- Zr6ReZn5 (Cmmm): ML-r2SCAN imaginary dielectric function ε2 (interband only) at 0.75 eV 31.9
- GaAl2N3 (Cc), Ge on Ga's site, in the growth that favours it most: ML-r2SCAN with HSE06 band edges (remark: further charges may be stable) charge-state 0 formation energy (EF at the VB maximum) 2.25 eV
- RhUSe3 (Pnma): ML-r2SCAN visible light transmittance of a 10 nm film 37.1 %
- Rb2CeY2S6 (C2/c): ML-r2SCAN+SOC SOC-induced valence-band spin splitting 0.00 meV